Surrogate-model predictions

Q: What does ML-predicted r2SCAN+rVV10 give for Pnma Co2Si(100) on P-3m1 CaMg2N2(10-11) (remark: this method failed a lab check: work of separation)?
A: The interface separation energy is 2.58 J/m².

Task: estimate the ML-predicted r2SCAN+rVV10 result for C15 LuIr<sub>2</sub>(111) on a monoclinic TaSb<sub>2</sub>(001) substrate.
Answer: interface separation energy 4 J/m²

Q: What does ML-predicted r2SCAN+rVV10 give for P4/nmm TaMoN(001) on Cmcm YSi(010)?
A: The interface separation energy is 1.71 J/m².

Task: estimate the ML-predicted r2SCAN+rVV10 result for rhombohedral KSmS<sub>2</sub>(0001) on a tetragonal Ba<sub>2</sub>OTe(001) substrate.
Answer: interface separation energy 0.24 J/m²

Q: What does ML-predicted r2SCAN+rVV10 give for rhombohedral Ti<sub>2</sub>O<sub>3</sub>(01-12) on a monoclinic TaSe<sub>3</sub>(001) substrate?
A: The interface separation energy is 1.3 J/m².

Q: What does ML-predicted r2SCAN+rVV10 give for P-3m1 Ag2F(10-10) on I4/mcm Ta2Si(211)?
A: The interface separation energy is 2.75 J/m².

Task: estimate the ML-predicted r2SCAN+rVV10 result for R3m NiS(10-11) on Cmcm Ta3N5(110) (remark: this method failed a lab check: work of separation).
Answer: interface separation energy 1.03 J/m²

Task: estimate the ML-predicted r2SCAN+rVV10 result for orthorhombic Ag<sub>3</sub>PS<sub>4</sub>(100) on a zinc-blende AlSb(110) substrate.
Answer: interface separation energy 0.85 J/m²